the (011) La2AlGe2 surface in No. 72 was studied in ML-r2SCAN, where its surface energy equals 0.88 J/m2.